Compound & Space group & Case & Functional & Remark & Result \\
\hline
ZnFe2O4(100) [Fd-3m] on an AlInAs2(001) [P-4m2] [zincblende (100)] substrate & - & - & ML-r2SCAN+rVV10 with HSE06 band edges & - & valence band step from AlInAs2 to ZnFe2O4 -1.52 eV \\
PbCuF6 (lead copper fluoride) & R-3, No. 148 & 300 K & ML-r2SCAN & - & kL (no isotope scattering) 3.5 W/m·K \\
GaYN2 & Pna21 & - & ML-r2SCAN & - & high-frequency relative permittivity 5.84 \\
iron ditelluride (FeTe2) & Pnnm, No. 58 & Ir on the Fe site & an ML model of the study of a defect (r2SCAN, against HSE06's band edges) & further charges may be stable & energy of formation of the defect with the Fermi energy at the gap centre, in the growth limit that favours it 0.50 eV \\
amorphous Zn40Si29Co21Sn10 oxide & - & - & ML-r2SCAN+rVV10 & a learned potential made the glass & energy of formation from the elements -2.15 eV/atom \\
Co2MnO3 (cobalt manganese oxide) & Pmmn, No. 59 & (010)-oriented surface & ML-r2SCAN & - & ionization potential 3.76 eV \\
Ba-Ir-Sn compound Ba2Ir2Sn & C2/c, No. 15 & - & ML-HSE06 & - & predicted electronic band gap 0.00 eV \\
Na2Li6Cu4Ge4Te2Pt3 & R3m, No. 160 & - & ML-r2SCAN & - & formation energy -0.51 eV/atom \\
Cu-Pd-Ga compound CuPdGa2 & P1, No. 1 & - & ML-r2SCAN & - & ωp 4.88 eV \\
La0.5Bi0.5Al0.5Sc0.5O3/BaTiO3 on PbHf0.75Ti0.25O3(001) & - & - & an ML model of a dielectric-dependent hybrid + spin-orbit coupling & this method failed a lab check & valence band step from BaTiO3 to La0.5Bi0.5Al0.5Sc0.5O3 0.34 eV \\
Sr4In2N (strontium indium nitride) & I41/amd, No. 141 & neutral N monovacancy, N-rich chemical potentials & ML-r2SCAN & - & formation energy E_f 2.34 eV \\
Pnma LaLuO3(100) on F-43m CdTe(110) & - & - & ML-r2SCAN+rVV10 with HSE06 band edges & - & valence band step from CdTe to LaLuO3 -1.78 eV \\
rhodium containing dissolved lead at 600 kelvin & - & - & ML-r2SCAN & - & ΔG_seg at grain boundaries -0.88 eV \\
Sn3Te76Se21 glass & - & - & ML-r2SCAN+rVV10 & a learned potential made the glass & modulus of elasticity 18.6 GPa \\
ordered Si2Sn0.5Ge0.5N4 & Cc, No. 9 & - & ML-HSE06 & - & predicted electronic band gap 4.31 eV \\
NaF(110)–Au(001) interface & - & - & ML-r2SCAN+rVV10 with HSE06 band edges & - & Schottky barrier height for electrons 4.48 eV \\
RbCuUTe3 (rubidium copper uranium telluride) & Cmcm, No. 63 & - & ML-r2SCAN & - & predicted electronic band gap 0.41 eV \\
interface of Si1−xGex (x = 0.75) with Si1−xSnx (x = 0.125) on Ge(110) & - & - & ML-HSE06 + spin-orbit coupling & this method failed a lab check & conduction band step from Si0.25Ge0.75 to Si0.875Sn0.125 -0.30 eV \\
Zn3La2Se6 (zinc lanthanum selenide) & Pmn21, No. 31 & Se-on-Zn antisite defect & ML-r2SCAN+rVV10 with HSE06 band edges & further charges may be stable & trap level Et − Ev (0/+) 0.45 eV \\
Cr on Ge(110) & - & - & ML-r2SCAN & - & interface energy per unit area 1.44 J m⁻² \\
WN(10-10) [P-6m2]/BaO2(001) [I4/mmm] interface & - & - & ML-r2SCAN+rVV10 & this method failed a lab check & work per unit area to separate the interface into two free surfaces 0.62 J m⁻² \\
BeAl2SiN4 & P-1, No. 2 & - & ML-r2SCAN+rVV10 & - & r2SCAN-BTE orientationally averaged lattice thermal conductivity at room temperature in the isotopically pure limit 97 W/m·K \\
YAgO2 (yttrium silver oxide) & C2/m, No. 12 & (011)-oriented surface, from the bulk band edges & ML-r2SCAN & - & ionization potential 5.20 eV \\
YHf2GaAu & Cmcm & (171) surface & ML-r2SCAN & - & γ_surf 1.59 J m⁻² \\
ordered Ca3Hf1.5Ti0.5Mn2CdO12 & P1, No. 1 & - & ML-HSE06 & - & predicted electronic band gap 3.09 eV \\
Fe-Pd compound FePd2 & Pnma, No. 62 & - & ML-r2SCAN, quasi-harmonic to first order & - & mean linear thermal expansion coefficient at room temperature from r2SCAN 13.3 ppm/K \\
LaS on 6H-SiC(000-1) & - & - & ML-r2SCAN with HSE06 band edges & this method failed a lab check & Schottky barrier height for electrons 2.55 eV \\
interface of InxAl1−xAs (x = 0.6875) with HgxCd1−xS (x = 0.25) on InAs(001) & - & - & ML-HSE06 + spin-orbit coupling & this method failed a lab check & conduction band step from In0.6875Al0.3125As to Hg0.25Cd0.75S -0.28 eV \\
interface of InxGa1−xAs (x = 0.4375) with AlAs1−xPx (x = 0.5625) on GaAs(001) & - & - & ML-HSE06 + spin-orbit coupling & this method failed a lab check & conduction band step from In0.4375Ga0.5625As to AlAs0.4375P0.5625 0.19 eV \\
Ga0.4La0.35Zr0.25O0.953N0.448 glass & - & - & ML-r2SCAN with HSE06's shift & a learned potential made the glass; this method failed a lab check & predicted Tauc-plot optical bandgap 3.41 eV \\
interface of Al0.1875Ga0.8125P0.5625Sb0.4375 with In0.4375Ga0.5625As0.9375Sb0.0625 on InAs(001) & - & - & ML-HSE06 + spin-orbit coupling & this method failed a lab check & conduction band step from Al0.1875Ga0.8125P0.5625Sb0.4375 to In0.4375Ga0.5625As0.9375Sb0.0625 -0.62 eV \\
amorphous Al2O3 with a Zr3Mg metal gate & - & - & ML-r2SCAN & a learned potential made the glass; this method failed a lab check & Φm,eff 3.49 eV \\